Rough figures, taken from calculations and perturbed at random

monoclinic HfO2, Sn interstitial in the 0 charge state / approximate r2SCAN / energy barrier for diffusion (excluding formation) (along [1 0 1]) 2.17 eV